| formula | symmetry | system | theory | remark | result |
|---|---|---|---|---|---|
| amorphous Mg41Sb23La21Al15 oxide | - | - | ML-DFT-r2SCAN | a learned potential made the glass | formation energy -2.83 eV/atom |
| orthorhombic SrZnO2(001) covered by hexagonal Co(10-11) | - | - | ML-r2SCAN+rVV10 with HSE06 band edges | this method failed a lab check | electron barrier 0.84 eV |
| interface between Ba3Mo and a-Al2O3 | - | - | ML-DFT-r2SCAN | a learned potential made the glass; this method failed a lab check | effective work function 3.27 eV |
| HfTiF6 | R-3m | - | ML-r2SCAN+U | - | mean electron mass 1.76 electron masses |
| lithium manganese(II) phosphate | Pnma, orthorhombic | - | ML-r2SCAN+U and HSE06 | - | static permittivity 9.5 |
| K2UO2(BO3) | Cmcm, orthorhombic | (001) slab, from the bulk band edges | ML-r2SCAN+U | - | ionization potential 3.44 eV |
| Sr2MgAs2 (strontium magnesium arsenide) | Cmc2_1, orthorhombic | substitutional C impurity at the As site | ML-r2SCAN+rVV10 with HSE06 band edges | further charges may be stable | transition level above valence band (0/-1) 0.75 eV |
| AuSn5Ge (gold tin germanide) | R-3m, rhombohedral | - | ML-DFT-r2SCAN | - | predicted band gap 0.00 eV |